Rough figures, taken from calculations and perturbed at random

monoclinic HfO2, extra Li atom between lattice sites in the first coordination shell of Y on the Hf sublattice / approximate HSE06 / charge-conserving binding energy for Y_Hf(0) + Li_i(+1) → Y_Hf–Li_i(+1) 0.35 eV